A fitted model's guesses for known or invented materials (not simulated directly)

| Crystal | Space group | System | Theory | Remark | Result |
|---|---|---|---|---|---|
| MgI<sub>2</sub>(0001) (P-3m1)/Sr<sub>3</sub>GaN<sub>3</sub>(0001) (P6<sub>3</sub>/m) heterojunction | - | - | ML-r2SCAN+rVV10 with HSE06 band edges | - | band offset VBM(MgI<sub>2</sub>) − VBM(Sr<sub>3</sub>GaN<sub>3</sub>) -2.8 eV |
| trigonal SrCaNi<sub>3</sub> | P-3m1 | - | ML-r2SCAN+rVV10 | - | incompressibility 42 GPa |
| rhombohedral Ba<sub>2</sub>CaRhSn<sub>2</sub> | R3 | - | ML-r2SCAN | - | Drude plasma frequency 1.8 eV |
| a-Ge<sub>6</sub>Te<sub>94</sub> (at.%) | - | - | ML-r2SCAN+D3 | a learned potential made the glass | predicted bandgap energy with band tails omitted 0.9 eV |
| TiC(100) (Fm-3m) contact on CsPbCl<sub>3</sub>(110) (Pm-3m) | - | - | ML-r2SCAN+rVV10 with HSE06 band edges | this method failed a lab check | n-type SBH 0.8 eV |
| stack with a mixed oxide of gallium (50%) and scandium (50%) between amorphous SiO<sub>2</sub> and amorphous HfO<sub>2</sub> | - | - | ML-r2SCAN | a learned potential made the glass; this method failed a lab check; the HfO2 is largely crystalline | ΔV<sub>th</sub> -0.03 V |
| a-Si<sub>73</sub>P<sub>11</sub>O<sub>8</sub>H<sub>8</sub> (at.%, density 2.249 g/cm³) | - | - | ML-r2SCAN+rVV10 | a learned potential made the glass | formation energy -0.1 eV atom⁻¹ |
| Cu1 Ta1 Te2 | P-6m2, #187 | - | ML-r2SCAN | - | shear modulus of elasticity 41 GPa |
| monoclinic V<sub>3</sub>RhS<sub>8</sub> | Cm | - | ML-r2SCAN+rVV10 | - | heat of formation -0.9 eV atom⁻¹ |
| beta-wolfram | - | Mg in dilute solid solution | ML-r2SCAN | - | dissolution energy from the elemental solute 1.4 eV |
| Os(0001) on CaCO3(10−14) (calcite structure) | - | - | ML-r2SCAN+rVV10 | this method failed a lab check | work of separation (WoS) 0.8 J m-2 |
| Be on AlP(001) | - | - | ML-r2SCAN | - | interfacial energy 1.7 J m-2 |
| monoclinic La<sub>4</sub>Zn<sub>7</sub>TeO<sub>16</sub> | P2<sub>1</sub>/m | at 300 K | ML-r2SCAN | - | κ<sub>L</sub> (isotopically pure) 2.0 W/m·K |
| Pt<sub>3</sub>Sn(111) on Sr-terminated SrZrO<sub>3</sub>(010) | - | - | ML-r2SCAN+rVV10 | this method failed a lab check | work of separation (WoS) 1.1 J m-2 |
| a-Si<sub>0.71</sub>Al<sub>0.29</sub>O<sub>0.54</sub>N<sub>0.88</sub> | - | - | ML-r2SCAN+rVV10 | a learned potential made the glass | mass density ρ<sub>m</sub> 2.9 g/cc |
| junction between PbHf<sub>0.5</sub>Ti<sub>0.5</sub>O<sub>3</sub> and PbSnO<sub>3</sub> grown on K<sub>0.5</sub>Na<sub>0.5</sub>NbO<sub>3</sub>(001) | - | - | an ML model of a dielectric-dependent hybrid+SOC | this method failed a lab check | band offset CBM(PbSnO<sub>3</sub>) − CBM(PbHf<sub>0.5</sub>Ti<sub>0.5</sub>O<sub>3</sub>) -0.4 eV |